Machine-learning estimates for possibly hypothetical materials:

With ML-r2SCAN meta-GGA, we obtain for TiAl2/ZnS(110) an interface energy of 0.67 J m⁻².
Calculations on CaAu5/AlP(110) with ML-r2SCAN meta-GGA yield an interface energy of 0.41 J m⁻².
Calculations on TiPdGe/GaSb(001) with ML-r2SCAN meta-GGA yield an interface energy of 0.81 J m⁻².
With ML-r2SCAN meta-GGA, we obtain for WSi2 on 6H-SiC(0001) an interface energy of 2.44 J m⁻².
With ML-r2SCAN meta-GGA, we obtain for Pt3Si on CdSe(10-10) an interface energy of 0.93 J m⁻².
Calculations on Zr2Ni/In2AsP(001) with ML-r2SCAN meta-GGA yield an interface energy of -0.93 J m⁻².
With ML-r2SCAN meta-GGA, we obtain for WSi2/ZnO(0001) an interface energy of -0.26 J m⁻².
Calculations on TiSb2 on 6H-SiC(0001) with ML-r2SCAN meta-GGA yield an interface energy of 1.71 J m⁻².
With ML-r2SCAN meta-GGA, we obtain for ZrSi/ZnS(001) an interface energy of -0.04 J m⁻².
Calculations on PtBi2/GaSb(110) with ML-r2SCAN meta-GGA yield an interface energy of 0.59 J m⁻².
Calculations on V/Ga2AsSb(001) with ML-r2SCAN meta-GGA yield an interface energy of 0.36 J m⁻².
Calculations on GdSi/β-Ga2O3(001) with ML-r2SCAN meta-GGA yield an interface energy of -2.90 J m⁻².
Calculations on Hf2Si/O-terminated diamond(111) with ML-r2SCAN meta-GGA yield an interface energy of -5.77 J m⁻².
With ML-r2SCAN meta-GGA, we obtain for TiC/BP(110) an interface energy of 1.13 J m⁻².
With ML-r2SCAN meta-GGA, we obtain for VGe2/Si(111), with In segregated at the interface an interface energy of 1.20 J m⁻².
With ML-r2SCAN meta-GGA, we obtain for V2Ga5/Si(111), with F segregated at the interface an interface energy of 0.03 J m⁻².
Calculations on ScAl3/GaP(001) with ML-r2SCAN meta-GGA yield an interface energy of 0.43 J m⁻².
With ML-r2SCAN meta-GGA, we obtain for Ta2Si/BeTe(110) an interface energy of 1.62 J m⁻².
Calculations on PdGe/N-terminated diamond(001) with ML-r2SCAN meta-GGA yield an interface energy of 3.90 J m⁻².
Calculations on ScNi2/Cd2SeTe(001) with ML-r2SCAN meta-GGA yield an interface energy of 0.06 J m⁻².
Calculations on Rh2Si on AlGaAs2(110) with ML-r2SCAN meta-GGA yield an interface energy of 0.85 J m⁻².
Calculations on LuB2 on diamond(001) with ML-r2SCAN meta-GGA yield an interface energy of 3.91 J m⁻².
With ML-r2SCAN meta-GGA, we obtain for Ta2AlC/Ge(111) an interface energy of 0.64 J m⁻².
With ML-r2SCAN meta-GGA, we obtain for Ni3Sb on AlGaN2(000-1) an interface energy of 1.89 J m⁻².
Calculations on Mo2B/Ge(111) with ML-r2SCAN meta-GGA yield an interface energy of 1.50 J m⁻².
With ML-r2SCAN meta-GGA, we obtain for TiAl/GaSb(001) an interface energy of 0.73 J m⁻².
Calculations on PtSn4/GaSb(001) with ML-r2SCAN meta-GGA yield an interface energy of 0.49 J m⁻².
With ML-r2SCAN meta-GGA, we obtain for ErAu/Si(001) an interface energy of 0.42 J m⁻².
Calculations on FeGe on CdZnTe2(001) with ML-r2SCAN meta-GGA yield an interface energy of 1.49 J m⁻².
With ML-r2SCAN meta-GGA, we obtain for Li/β-Ga2O3(001) an interface energy of -5.75 J m⁻².
Calculations on IrSn2 on GaN(000-1) with ML-r2SCAN meta-GGA yield an interface energy of 1.71 J m⁻².
Calculations on TiB/CdTe(110) with ML-r2SCAN meta-GGA yield an interface energy of 1.45 J m⁻².